compound; theory; remark; estimated Tauc gap [eV]
non-crystalline (Al2O3)0.87(Y2O3)0.13; ML-r2SCAN with HSE06's shift; "a learned potential made the glass; this method failed a lab check"; 5.80
non-crystalline (Al2O3)0.6(Ta2O5)0.35(P2O5)0.05; ML-r2SCAN with HSE06's shift; "a learned potential made the glass; this method failed a lab check"; 4.99
non-crystalline (SiO2)0.925(Al2O3)0.038(B2O3)0.038; ML-r2SCAN with HSE06's shift; "a learned potential made the glass; this method failed a lab check"; 7.75
amorphous N37Se42Te21; ML-r2SCAN with HSE06's shift; "a learned potential made the glass; this method failed a lab check"; 1.37
non-crystalline Ag19In14As37Se30; ML-r2SCAN with HSE06's shift; "a learned potential made the glass; this method failed a lab check"; 0.53
non-crystalline Hf0.62Y0.24Zr0.14O1.144N0.49; ML-r2SCAN with HSE06's shift; "a learned potential made the glass; this method failed a lab check"; 3.57
non-crystalline (La2O3)0.359(SiO2)0.451(ZrO2)0.141(Al2O3)0.049; ML-r2SCAN with HSE06's shift; "a learned potential made the glass; this method failed a lab check"; 5.78
non-crystalline P17Te30Se53; ML-r2SCAN with HSE06's shift; "a learned potential made the glass; this method failed a lab check"; 0.97